# A fitted model's guesses for possibly hypothetical materials

With ML-r2SCAN meta-GGA, we obtain for the (210) surface of Ga2RuS6 (P212121) (from the bulk band edges) an ionisation energy of 5.76 eV.
Calculations on the (100) surface of monoclinic CuO₈Sb₂Sr₂ (C2/m) (from the bulk band edges) with ML-r2SCAN meta-GGA yield an ionisation energy of 3.26 eV.
With ML-r2SCAN meta-GGA, we obtain for the (010) surface of monoclinic Bi₆CrO₁₈S₂ (Pc) (from the bulk band edges) an ionisation energy of 6.79 eV.
Calculations on the (31-1) surface of BeTl6Mo3Se13 (Cm) (from the bulk band edges) with ML-r2SCAN meta-GGA yield an ionisation energy of 5.41 eV.
Calculations on the (101̄1) surface of trigonal Ac₂AsKTe₂ (P3̄m1) (from the bulk band edges) with ML-HSE06 hybrid DFT yield an ionisation energy of 4.45 eV.
With ML-r2SCAN meta-GGA, we obtain for the (001) surface of BeCdSi2P4 (I-4) (from the bulk band edges) an ionisation energy of 5.67 eV.
Calculations on the (110) surface of monoclinic Ca₂Mn₃O₈ (C2/m) (from the bulk band edges) with ML-r²SCAN+U yield an ionisation energy of 5.99 eV.
Calculations on the (10-17) surface of Sb2Te2S (R-3m) (from the bulk band edges) with ML-HSE06 hybrid DFT yield an ionisation energy of 4.66 eV.
Calculations on the (010) surface of triclinic La₂O₇S₂ (P1̄) (from the bulk band edges) with ML-HSE06 hybrid DFT yield an ionisation energy of 7.15 eV.
With ML-HSE06 hybrid DFT, we obtain for the (110) surface of rock salt beryllia (from the bulk band edges) an ionisation energy of 7.99 eV.
With ML-HSE06 hybrid DFT, we obtain for the (001) surface of monoclinic La₃NOS₂ (C2/m) (from the bulk band edges) an ionisation energy of 5.72 eV.
Calculations on the (100) surface of MgO2 (Fmm2) (from the bulk band edges) with ML-r2SCAN meta-GGA yield an ionisation energy of 5.90 eV.
Calculations on the (0001) surface of trigonal BaCa₂Sb₂ (P3̄m1) (from the bulk band edges) with ML-HSE06 hybrid DFT yield an ionisation energy of 3.44 eV.
With ML-r2SCAN meta-GGA, we obtain for the (100) surface of orthorhombic rubidium orthovanadate (Rb₃VO₄) (Pnma) (from the bulk band edges) an ionisation energy of 5.02 eV.
With ML-HSE06 hybrid DFT, we obtain for the (111) surface of tetragonal Br₂Gd₃KO₄ (P4/mmm) (from the bulk band edges) an ionisation energy of 5.98 eV.
With ML-r2SCAN meta-GGA, we obtain for the (100) surface of TiO2 (P21/c) (from the bulk band edges) an ionisation energy of 7.98 eV.